Estimates from a network trained on simulations for possibly hypothetical materials (not calculations).

When ordered F7In0.5Ga0.5 [P4/mmm] is calculated with ML-r²SCAN, the elastic constant (C66) is 14.2 GPa.

We ran ML-r2SCAN+rVV10 on ordered Ba2Mg0.25Hg0.75Sb2 [P-1] and found that its elastic constant (C66) is 19.1 GPa.

We ran ML-r²SCAN on BaBi2B4O10 [P21/c] and found that its elastic constant (C66) is 46.8 GPa.

We ran ML-r²SCAN on Sr2In4GaAs3 [P-4m2] and found that its elastic constant (C66) is 16.0 GPa.

We ran ML-r²SCAN on Ba2CuIn [Cmcm] and found that its elastic constant (C66) is 9.5 GPa.

When Ba2MoOF6 [Cc] is calculated with ML-r2SCAN+U, the elastic constant (C66) is 26.5 GPa.

We ran ML-r²SCAN on Fe3Co3Ag2Os4 [Pmn21] and found that its elastic constant (C66) is 85.1 GPa.

When Mn5Al6Zn3Pt6 [Amm2] is calculated with ML-r²SCAN, the elastic constant (C66) is 70.4 GPa.

We ran ML-r²SCAN on BaTcSr3 [I4mm] and found that its elastic constant (C66) is 10.2 GPa.

We ran ML-r2SCAN+rVV10 on C10H11MoVO2 [P21/m] and found that its elastic constant (C66) is 9.2 GPa.

We ran ML-r²SCAN on ScCrAl5 [P4/mmm] and found that its elastic constant (C66) is 48.5 GPa.

We ran ML-r²SCAN on Fe9MgGe2 [I4/mmm] and found that its elastic constant (C66) is 78.1 GPa.

We ran ML-r²SCAN on BaYCu2 [Pmn21] and found that its elastic constant (C66) is 16.2 GPa.

We ran ML-r2SCAN+U on BaSr2CoF8 [P2/m] and found that its elastic constant (C66) is 30.2 GPa.

When Ag4Mg3In4 [Amm2] is calculated with ML-r²SCAN, the elastic constant (C66) is 24.3 GPa.

When V2MnNiIr2Al2 [P-4m2] is calculated with ML-r²SCAN, the elastic constant (C66) is 36.8 GPa.

We ran ML-r2SCAN+U on MnSi2O6 [P42/mnm] and found that its elastic constant (C66) is 255.0 GPa.

When SrPd2Cu4 [I4/mmm] is calculated with ML-r²SCAN, the elastic constant (C66) is 49.6 GPa.

When ZnRhCo6 [I4/mmm] is calculated with ML-r²SCAN, the elastic constant (C66) is 100.7 GPa.

We ran ML-r²SCAN on Sm2Cu2In [P4/mbm] and found that its elastic constant (C66) is 33.8 GPa.

We ran ML-r²SCAN on BaRhAg2Ga [Imm2] and found that its elastic constant (C66) is 13.3 GPa.

We ran ML-r²SCAN on LiBe2BO4 [Pnma] and found that its elastic constant (C66) is 125.8 GPa.

We ran ML-r²SCAN on KCaReO5 [Cmcm] and found that its elastic constant (C66) is 14.6 GPa.

When Ca5In3 [P4/mmm] is calculated with ML-r²SCAN, the elastic constant (C66) is 29.4 GPa.

When MgCd3Te4 [I-42m] is calculated with ML-r2SCAN+rVV10, the elastic constant (C66) is 17.9 GPa.

When Cu2MnSiTe4 [Cmmm] is calculated with ML-r2SCAN+rVV10, the elastic constant (C66) is 22.8 GPa.

We ran ML-r²SCAN on Zr2Zn3 [Cmcm] and found that its elastic constant (C66) is 66.7 GPa.

When CrNiRuRh [Pmmm] is calculated with ML-r²SCAN, the elastic constant (C66) is 168.6 GPa.

We ran ML-r2SCAN+rVV10 on Cu2HgGeTe4 [I-42m] and found that its elastic constant (C66) is 30.7 GPa.

We ran ML-r²SCAN on LiSc2O3 [Cmmm] and found that its elastic constant (C66) is 115.1 GPa.

We ran ML-r²SCAN on calcium gallate (CaGa2O4) [Pnma] and found that its elastic constant (C66) is 98.6 GPa.

We ran ML-r2SCAN+rVV10 on C15H20O4S [P-1] and found that its elastic constant (C66) is 7.0 GPa.